Surrogate-model predictions for real and hypothetical materials (not simulated directly)

Q: What does ML-r²SCAN give for La$_2$AgSc (space group #160)?
A: The interband part of Im ε(ω) at a photon energy of 0.5 eV is 83.

Task: estimate the ML-r²SCAN result for Rb$_2$LiVO$_4$ (space group #2) (at T = 300 K).
Answer: 50% quantile of the κ$_L$-weighted phonon frequency distribution 36 cm⁻¹

Task: estimate the ML-r²SCAN result for ScNiYIn (space group #47).
Answer: longitudinal wave speed c$_L$ 4.5 km/s

Task: estimate the ML-r2SCAN+rVV10 result for VSCl3 (space group P21/c).
Answer: E(VB) − E(VB−1) 0.00 eV

Task: estimate the ML-r2SCAN+U result for MnGaRhO6 (space group P42nm).
Answer: volume scaling exponent of the magnetic moment 1.1

Q: What does ML-r2SCAN shifted to the HSE06 gap give for KSb$_3$N$_2$H$_{12}$ (space group #63)?
A: The optical birefringence at 589 nm is 0.9.

Q: What does ML-r²SCAN give for YbMgNiH$_4$ (space group #198) (at T = 300 K)?
A: The lattice thermal conductivity κ$_L$ for 100 nm grains is 1.4 W/(m·K).

Q: What does ML-r²SCAN give for RaB$_2$H$_6$ (space group #160) (at T = 300 K)?
A: The phonon thermal conductivity is 2.1 W/(m·K).